Properties predicted by machine learning for real and hypothetical materials (not calculations)

As1 Co1 Na1 O4 in Pnma; ML-r2SCAN+U; electron effective mass 0.46 electron masses
Ba1 La2 O5 Zn1 in P1; ML-HSE; predicted band gap 4.57 eV
RaV2F6 in P-31m; ML-r2SCAN+U; electron effective mass 0.54 electron masses
amorphous SiO<sub>2</sub>/HfO<sub>2</sub> gate stack with 75% Zr–25% Ca oxide dipole layer; ML-r²SCAN (remark: a learned potential made the glass; this method failed a lab check; the HfO2 is largely crystalline); threshold shift -0.299 V
amorphous Ta<sub>0.67</sub>In<sub>0.28</sub>Si<sub>0.05</sub>O<sub>2.19</sub>; ML-r2SCAN with HSE06's shift (remark: a learned potential made the glass; this method failed a lab check); predicted Tauc gap 4.60 eV
junction between In<sub>0.8125</sub>Ga<sub>0.1875</sub>As<sub>0.3125</sub>P<sub>0.6875</sub> and InAlAs (In content 56.25%), strained to InP (001); ML-HSE06+SOC (remark: this method failed a lab check); hole barrier from the first layer into the second -0.04 eV
Ag4 Au6 Bi3 Ga2 Mn5 in Fm-3m, (110) surface plane; an ML model of the study of adsorption in HSE06+D4 (starting from r2SCAN's structures); adsorption energy of F by HSE06+D4 -1.03 eV
TiGa3 on AlSb(110); ML-r²SCAN; interface energy 1.12 J/m²
KLi5Nb6O12 in P-3m1, Sn on K's site, in the growth that favours it most; ML-r2SCAN with HSE06 band edges (remark: further charges may be stable); formation energy with Fermi level in mid gap 1.82 eV
Gd1 K1 O8 W2 in C2/c; ML-r²SCAN; hole mass 5.0 m_e
Ge2 Lu1 O8 Ta1 in I-4m2; ML-r²SCAN; bulk modulus 205 GPa
C19 Mo4 Nb2 O13 Zr26 in P4/mmm, Vac<sub>O</sub><sup>0</sup> defect, O-rich conditions; ML-r²SCAN; formation energy 4.77 eV